Estimated by a model fitted to DFT

{"formula": "Mg3Nb6O11(01-12) on top of SnF3(100)", "xc": "estimated r2SCAN+rVV10", "ideal work of separation (W_sep) [J/m2]": 2.2}